Estimates for ideal, clean interfaces

Formula & Theory & Remark & Work of separation [J m⁻²] \\
\hline
orthorhombic LaRh(001) covered by rhombohedral HgIn(10-14) & ML-r2SCAN+rVV10 & - & 2.19 \\
hexagonal Nb$_3$S$_4$(10-10) covered by cubic Laves phase PrPt$_2$(110) & ML-r2SCAN+rVV10 & - & 2.11 \\
orthorhombic Ca$_2$SiO$_4$(100) covered by α-Ta(110) & ML-r2SCAN+rVV10 & this method failed a lab check: work of separation & 1.02 \\
cubic KZnF$_3$(110) covered by pyrochlore Bi$_2$Ru$_2$O$_7$(110) & ML-r2SCAN+rVV10 & this method failed a lab check: work of separation & 1.18 \\
Fm-3m Rh(111) on I4/mmm OsAl2(110) & ML-r2SCAN+rVV10 & this method failed a lab check: work of separation & 5 \\
perovskite Ti$_3$AlN(100) covered by fcc Pd(100) & ML-r2SCAN+rVV10 & - & 4.62 \\
rhombohedral InF$_3$(01-12) covered by monoclinic MoO$_2$(10-1) & ML-r2SCAN+rVV10 & this method failed a lab check: work of separation & 1.84 \\
P6222 NbGe2(10-10) on P63/mmc Ta4AlC3(0001) & ML-r2SCAN+rVV10 & - & 3.8 \\
tetragonal SnO(001) covered by rock-salt LiF(100) & ML-r2SCAN+rVV10 & - & 0.21 \\
cubic MgTe$_2$(100) covered by hexagonal Nb$_3$Se$_4$(10-10) & ML-r2SCAN+rVV10 & this method failed a lab check: work of separation & 1.12 \\
Pnma Ca2Si(011) on F-43m LiAlGe(110) & ML-r2SCAN+rVV10 & - & 1.09 \\
orthorhombic Nb$_5$B$_6$(010) covered by hexagonal Hf$_2$S(10-12) & ML-r2SCAN+rVV10 & - & 4.53 \\